Surrogate-model predictions

According to surrogate r²SCAN+rVV10, ZrSi2(010)/HfMo2(100) has a work of separation of 5.33 J m-2.
At the surrogate r²SCAN+rVV10 level, I4/mcm W2B(001) on P4/mbm V3B2(201) shows a work of separation of 6.08 J m-2.
According to surrogate r²SCAN+rVV10, TiSi2(021) [Cmcm]/CuInSe2(101) (remark: this method failed a lab check: work of separation) has a work of separation of 1.24 J m-2.
At the surrogate r²SCAN+rVV10 level, Bi(0001)/Sc2C(0001) shows a work of separation of 1.45 J m-2.
At the surrogate r²SCAN+rVV10 level, CaCd2As2(0001)/Sb2Te2Se(0001) shows a work of separation of 0.51 J m-2.
At the surrogate r²SCAN+rVV10 level, Pm-3m Sc3InN(110) on Im-3m Ir3Ge7(110) shows a work of separation of 2.98 J m-2.
According to surrogate r²SCAN+rVV10, Ni3Si(111)/Ti(0001) has a work of separation of 5.18 J m-2.
At the surrogate r²SCAN+rVV10 level, LaMg(110)/B6O(01-12) (remark: this method failed a lab check: work of separation) shows a work of separation of 3.44 J m-2.
At the surrogate r²SCAN+rVV10 level, Mo3Si(100)/CuBSe2(110) (remark: this method failed a lab check: work of separation) shows a work of separation of 2.13 J m-2.
At the surrogate r²SCAN+rVV10 level, KNdS2(10-14)/Cu2CdSiTe4(001) shows a work of separation of 0.59 J m-2.
At the surrogate r²SCAN+rVV10 level, ThN(100)/TaB2(10-11) shows a work of separation of 2.21 J m-2.
According to surrogate r²SCAN+rVV10, NiB(010)/Ti2O3(11-20) has a work of separation of 1.88 J m-2.
At the surrogate r²SCAN+rVV10 level, Pbca PdS2(001) on P63/mmc MoSe2(0001) shows a work of separation of 0.36 J m-2.
According to surrogate r²SCAN+rVV10, Pnma PbCl2(100) on Cmce KO(010) has a work of separation of 0.27 J m-2.
According to surrogate r²SCAN+rVV10, AlTi4N3(0001)/BaNbO3(100) has a work of separation of 2.85 J m-2.
At the surrogate r²SCAN+rVV10 level, Co2FeSi(111)/RbSmO2(10-14) (remark: this method failed a lab check: work of separation) shows a work of separation of 1.35 J m-2.
According to surrogate r²SCAN+rVV10, Cr3C(001)/Au(111) has a work of separation of 3.81 J m-2.
At the surrogate r²SCAN+rVV10 level, Mo5Si3(110)/Y2C(10-14) shows a work of separation of 2.59 J m-2.
At the surrogate r²SCAN+rVV10 level, AlTi4N3(0001)/Cu2ZnSnS4(100) (remark: this method failed a lab check: work of separation) shows a work of separation of 3.17 J m-2.
According to surrogate r²SCAN+rVV10, I4/mmm ZrH2(112) on Fm-3m K2Te(111) (remark: this method failed a lab check: work of separation) has a work of separation of 0.82 J m-2.